# Machine-learning estimates

ML-r2SCAN meta-GGA run on SrPaUS6 in P-31c finished: sound velocity v_T (shear mode) = 1.95 km/s
ML-r2SCAN+rVV10 run on P-421c Pd4Se(001) on P63/mcm Nb5N6(0001) finished: contact potential difference Φ(Pd4Se) − Φ(Nb5N6) = 1.33 eV
ML-r2SCAN+rVV10 run on tetragonal Y5HfBi4 in I4/m finished: estimated band gap including spin-orbit coupling = 0.00 eV
ML-r2SCAN meta-GGA run on rhombohedral Ir3TaNb3N8 in R-3m finished: interband contribution to ε_2 at 2 eV = 13.5
ML-r2SCAN meta-GGA run on orthorhombic Sc3CoTa2 in Pnma finished: cohesive energy E_c including the spin-orbit interaction = 5.26 eV/atom
ML-r2SCAN meta-GGA run on tetragonal Mg2IrBi in P4/mmm finished: stiffness matrix element C12 = 66 GPa
ML-r2SCAN meta-GGA run on trigonal RhPtSb2 in P-3m1 finished: absorption cross section per unit volume of a small sphere in water from 400 to 700 nm = 20.9 μm²/μm³
ML-r2SCAN+rVV10 run on Mo2N(001) grown on cubic HfO2(110), coincidence cell 2 finished: smallest cross-interface atomic separation = 2.08 Å
ML-r2SCAN meta-GGA run on orthorhombic Ag14AuIn in Amm2 finished: N(E_F) with SOC = 0.268 per eV per atom
ML-r2SCAN meta-GGA run on cubic AuRh2Se4 in Fd-3m finished: interband contribution to ε_2 at 2 eV = 16.4
ML-r2SCAN meta-GGA run on Na2CaSnS4 in I-42m finished: m_h* (DOS) = 1.87 m_0
ML-r2SCAN meta-GGA run on orthorhombic Ni3ZnSb in Cmcm finished: ρ × λ (worst axis) = 14.5 ×10⁻¹⁶ Ω m²